Within ML-r²SCAN, Ti3AsIr2Ru3 (P-62m, #189) is found to have an E_coh (SOC) of 6.1 eV/atom.